Surrogate-model predictions

We ran ML-predicted HSE06 on interstitial Be next to interstitial Co in diamond cubic Si (space group Fd-3m) and found that its pair binding energy (EF at the VBM, isolated defects minus complex) is -0.5 eV.
We ran ML-estimated HSE06 on the Y_Si–Te_O complex in alpha-quartz SiO₂ and found that its pair binding energy (EF at the CBM, isolated defects minus complex) is 0.66 eV.
When the Mnᵢ–Na_Ga complex in GaN is calculated with ML-HSE06, the pair binding energy (neutral defects, isolated defects minus complex) is 5.16 eV.
When the In_Si–Ga_Si complex in 4H-SiC is calculated with ML-HSE06, the pair binding energy (neutral defects, isolated defects minus complex) is 0.27 eV.
When Te on O's site next to Zr on Hf's site in monoclinic HfO2 (space group P21/c) is calculated with ML-predicted HSE06 (remark: shallow levels aren't counted), the ε(4+/6+) − Ev is 0.89 eV.
We ran ML-estimated r²SCAN on Zr migration by the vacancy mechanism in ZnO (space group P63mc) (wurtzite, on Zn's site, paired with a vacancy of Zn, charge 0) and found that its migration barrier is 1.46 eV.
When the Inᵢ–Ca_In complex in bixbyite In₂O₃ is calculated with estimated HSE06, the pair binding energy (EF at the CBM, isolated defects minus complex) is 1.99 eV.
When the Liᵢ–Si_O complex in wurtzite BeO (space group #186) is calculated with ML-predicted HSE06 (remark: shallow levels aren't counted), the ε(5+/7+) − Ev is 0.71 eV.
When Fᵢ diffusion in TiSi₂ (space group #70) (C54) is calculated with ML-predicted r²SCAN, the migration barrier is 0.99 eV.
When the Beᵢ–V_Te complex in CdTe is calculated with surrogate HSE06 (remark: shallow levels aren't counted), the ε(+/2+) − Ev is 1.38 eV.
When P on O's site next to a vacancy of Mg in MgO (space group Fm-3m) is calculated with surrogate HSE06, the pair binding energy (P_O⁺ + V_Mg²⁻ -> (P_O–V_Mg)⁻, isolated defects minus complex) is 2.35 eV.
We ran estimated HSE06 on the W_Ga–Te_O complex in InGaZnO₄ (space group #10) (an ordered alloy) (remark: shallow levels aren't counted) and found that its ε(+/2+) − Ev is 2.53 eV.
When S on O's site next to Zr on La's site in hexagonal La2O3 (space group P-3m1) is calculated with estimated HSE06, the pair binding energy (S_O²⁺ + Zr_La⁺ -> (S_O–Zr_La)³⁺, isolated defects minus complex) is 0.54 eV.
When the Liᵢ–Fᵢ complex in GaAs is calculated with ML-HSE06, the pair binding energy (neutral defects, isolated defects minus complex) is 1.79 eV.
When the Zn_Ge–F_O complex in alpha-quartz GeO₂ is calculated with ML-HSE06, the pair binding energy (Fermi level at the host's own trapped hole's level, isolated defects minus complex) is 0.53 eV.
We ran surrogate HSE06 on the V_Al–Mn_Al complex in AlN and found that its pair binding energy (Mn_Al⁻ + V_Al²⁻ -> (Mn_Al–V_Al)³⁻, isolated defects minus complex) is -0.01 eV.
We ran ML-estimated HSE06 on the Sc_B–As_B complex in hexagonal BN and found that its pair binding energy (As_B⁺ + Sc_B⁰ -> (As_B–Sc_B)⁺, isolated defects minus complex) is 0.43 eV.
We ran surrogate HSE06 on the Fᵢ–Mn_Ge complex in Ge and found that its pair binding energy (Mn_Ge⁺ + Fᵢ⁻ -> (Mn_Ge–Fᵢ)⁰, isolated defects minus complex) is 0.77 eV.
We ran surrogate HSE06 on the Fᵢ–V_As complex in cubic BAs (remark: shallow levels aren't counted) and found that its ε(-/0) − Ev is 1.39 eV.
When the Nᵢ–Ti_Hf complex in ordered Hf₀.₅Zr₀.₅O₂ (space group #7) (an ordered alloy) is calculated with ML-estimated HSE06 (remark: shallow levels aren't counted), the ε(2-/-) − Ev is 3.95 eV.
We ran surrogate HSE06 on Sn on Al's site next to Sn on Al's site in alpha-Al2O3 (space group R-3c) (remark: shallow levels aren't counted) and found that its ε(0/2+) − Ev is 5.11 eV.
We ran ML-estimated HSE06 on the In_Sr–F_O complex in tetragonal SrTiO₃ (space group #140) and found that its pair binding energy (neutral defects, isolated defects minus complex) is -0.06 eV.
We ran estimated HSE06 on the Sn_Zn–Al_Zn complex in ZnTe and found that its pair binding energy (neutral defects, isolated defects minus complex) is 0.19 eV.
When the Liᵢ–Ba_In complex in InP is calculated with surrogate HSE06, the pair binding energy (neutral defects, isolated defects minus complex) is 1.57 eV.